| Crystal | Space group | Method | Stiffness matrix element C11 [GPa] |
|---|---|---|---|
| tetragonal Ag4SiSb | #99 | ML-r2SCAN | 111 |
| cubic Ti2BeAl | #225 | ML-r2SCAN | 153 |
| tetragonal Cr5Ga4As4P | #97 | ML-r2SCAN | 163 |
| tetragonal Pr4Ni3Sb8 | #121 | ML-r2SCAN+rVV10 | 133 |